Machine-learning estimates, not calculations

P6$_{3}$mc cadmium selenide (0001)A covered by F$\bar{4}$3m NiMnSb(111)
functional: estimated r2SCAN+rVV10
remark: this method failed a lab check: work of separation
ideal work of separation: 1.48 J/m2

Fd$\bar{3}$m LiGa(111) covered by Pm$\bar{3}$m ZrRu(110)
functional: estimated r2SCAN+rVV10
ideal work of separation: 2.1 J/m2

R-3m CaCN2(11-20) on Fm-3m Ar(100)
functional: estimated r2SCAN+rVV10
ideal work of separation: 0.15 J/m2

P4/nmm Ta$_{2}$Se(001) covered by P6/mmm hafnium diboride (11$\bar{2}$0)
functional: estimated r2SCAN+rVV10
ideal work of separation: 1.14 J/m2

Pnma calcium titanate (001) covered by I4mm BST50(100) [perovskite (110)]
functional: estimated r2SCAN+rVV10
ideal work of separation: 1.33 J/m2

P4/mmm Sr2Nb5O9(001) on Immm Na2PtO2(001)
functional: estimated r2SCAN+rVV10
remark: this method failed a lab check: work of separation
ideal work of separation: 1.04 J/m2

Pm$\bar{3}$m PdCu$_{3}$(110) covered by Pnma dicobalt silicide (100)
functional: estimated r2SCAN+rVV10
ideal work of separation: 4.12 J/m2

Pm$\bar{3}$m cesium bromide (110) covered by Pm$\bar{3}$m AuZn(100)
functional: estimated r2SCAN+rVV10
remark: this method failed a lab check: work of separation
ideal work of separation: 0.42 J/m2